Surrogate-model predictions

{"formula": "zinc blende SiC", "case": "pair made of a substitutional P impurity at the Si site and a substitutional Zr impurity at the C site (PSi–ZrC)", "xc": "ML-estimated HSE", "remark": "shallow levels aren't counted", "(2+/3+) CTL above the VBM [eV]": 0.26}
{"formula": "hexagonal GaN", "case": "pair made of a substitutional Y impurity at the Ga site and a Ga-site vacancy (YGa–VGa)", "xc": "surrogate HSE", "remark": "shallow levels aren't counted", "(0/+) CTL above the VBM [eV]": 0.62}
{"formula": "hexagonal GeO2", "case": "pair made of a substitutional C impurity at the O site and an interstitial Cl atom (C_O–Cl_i)", "xc": "ML-estimated HSE", "remark": "shallow levels aren't counted", "(0/+) CTL above the VBM [eV]": 3.26}
{"formula": "h-BN", "sg": "P63/mmc", "case": "C on B's site next to interstitial Fe", "xc": "ML-HSE", "remark": "shallow levels aren't counted", "(+/2+) CTL above the VBM [eV]": 1.7}
{"formula": "diamond cubic Si", "case": "pair made of a C substitutional and an interstitial Mn atom (C_Si–Mn_i)", "xc": "ML-estimated HSE", "remark": "shallow levels aren't counted", "(+/2+) CTL above the VBM [eV]": 0.25}
{"formula": "C", "sg": "#227", "case": "pair made of a Te substitutional and an interstitial Li atom (Te_C–Li_i)", "xc": "estimated HSE", "remark": "shallow levels aren't counted", "(0/+) CTL above the VBM [eV]": 4}
{"formula": "corundum (Al2O3)", "case": "pair made of a substitutional F impurity at the O site and an interstitial Mn atom (F_O–Mn_i)", "xc": "estimated HSE", "remark": "shallow levels aren't counted", "(2+/3+) CTL above the VBM [eV]": 2.98}
{"formula": "InGaZnO4", "sg": "#10", "case": "pair made of a substitutional Si impurity at the Zn site and a substitutional Ta impurity at the Zn site (SiZn–TaZn), an ordered alloy", "xc": "ML-estimated HSE", "remark": "shallow levels aren't counted", "(4+/5+) CTL above the VBM [eV]": 2.01}
{"formula": "ordered Hf0.5Zr0.5O2", "sg": "#7", "case": "pair made of a Hf-site vacancy and an interstitial Cu atom (V_Hf–Cu_i), an ordered alloy", "xc": "ML-estimated HSE", "remark": "shallow levels aren't counted", "(−/+) CTL above the VBM [eV]": 1.43}
{"formula": "wurtzite BeO", "sg": "#186", "case": "pair made of a substitutional N impurity at the O site and a Be-site vacancy (NO–VBe)", "xc": "ML-HSE", "remark": "shallow levels aren't counted", "(+/2+) CTL above the VBM [eV]": 1.45}
{"formula": "monoclinic ZrO2", "case": "pair made of a substitutional C impurity at the O site and a substitutional Fe impurity at the Zr site (CO–FeZr)", "xc": "estimated HSE", "remark": "shallow levels aren't counted", "(4−/3−) CTL above the VBM [eV]": 4.2}
{"formula": "zinc blende GaAs", "case": "pair made of antisite As on the Ga sublattice and an interstitial Cr atom (As_Ga–Cr_i)", "xc": "ML-predicted HSE", "remark": "shallow levels aren't counted", "(+/2+) CTL above the VBM [eV]": 0.36}
{"formula": "rhombohedral LaAlO3", "sg": "#167", "case": "pair made of a substitutional Ga impurity at the Al site and a substitutional Nb impurity at the La site (GaAl–NbLa)", "xc": "ML-estimated HSE", "remark": "shallow levels aren't counted", "(−/0) CTL above the VBM [eV]": 4.99}